Estimated by a model fitted to DFT

formula  symmetry  case  functional  remark  result
4H-carborundum  P63mc  Mn in an interstitial position paired with a Co-for-Si substitution (Mn(i)–Co(Si))  ML-HSE  shallow levels aren't counted  transition level above valence band (+2/+1) 0.66 eV
monoclinic hafnium dioxide  P21/c  Ta-for-Hf substitution paired with a Sc-for-Hf substitution (TaHf–ScHf)  ML-HSE  shallow levels aren't counted  transition level above valence band (-1/-2) 5.39 eV
elemental silicon-I  -  Si self-interstitial paired with C in an interstitial position (Si(i)–C(i))  surrogate HSE  shallow levels aren't counted  transition level above valence band (+1/0) 0.57 eV
alpha-Al2O3  R-3c  Sc on Al's site next to a vacancy of Al  estimated HSE  shallow levels aren't counted  transition level above valence band (0/-1) 1.41 eV